Fr$_{3}$AlF$_{6}$ (Fm$\bar{3}$m) | ML-r²SCAN (remark: without LO-TO splitting) | highest zone-center phonon frequency: 592 cm⁻¹
NiAl$_{2}$GeO$_{6}$ (P6$_{3}$mc) | ML-r2SCAN+U (remark: without LO-TO splitting) | highest zone-center phonon frequency: 826 cm⁻¹
Cu$_{4}$Si$_{3}$ (R$\bar{3}$m) | ML-r²SCAN (remark: without LO-TO splitting) | highest zone-center phonon frequency: 377 cm⁻¹
cobalt metagermanate (Pmma) | ML-PBEsol+U (remark: without LO-TO splitting) | highest zone-center phonon frequency: 842 cm⁻¹
LiCaB10 (P-6m2) | ML-r²SCAN (remark: without LO-TO splitting) | highest zone-center phonon frequency: 1152 cm⁻¹
Ba$_{4}$Cu$_{3}$YO$_{9}$ (Pm$\bar{3}$n) | ML-r²SCAN (remark: without LO-TO splitting) | highest zone-center phonon frequency: 616 cm⁻¹
lead tellurate (I4$_{1}$/a) | ML-r²SCAN (remark: without LO-TO splitting) | highest zone-center phonon frequency: 749 cm⁻¹
Cs$_{3}$Ac$_{2}$Br$_{9}$ (P6$_{3}$/mmc) | ML-r2SCAN+rVV10 (remark: without LO-TO splitting) | highest zone-center phonon frequency: 173 cm⁻¹